Surrogate-model predictions

Within ML-predicted r²SCAN+rVV10, cubic CoAl(100)/hexagonal GdInO₃(101̄0) (remark: this method failed a lab check: work of separation) is found to have a work of separation of 2.74 J/m². Within ML-predicted r²SCAN+rVV10, orthorhombic FeB(210)/tetragonal BaZrN₂(001) (remark: this method failed a lab check: work of separation) is found to have a work of separation of 1.04 J/m².